- orthorhombic Ba3Rh4As4 (space group Pmmm, No. 47): ML-r2SCAN intensity reflection coefficient at 633 nm 45.9 %
- orthorhombic ScPtAl (space group Pnma, No. 62): ML-r2SCAN intensity reflection coefficient at 633 nm 53.8 %
- monoclinic ordered LaGa3.5Al1.5 (space group P2/m, No. 10): ML-r2SCAN intensity reflection coefficient at 633 nm 69.2 %
- orthorhombic MnZrPd3 (space group Cmcm, No. 63): ML-r2SCAN intensity reflection coefficient at 633 nm 48.9 %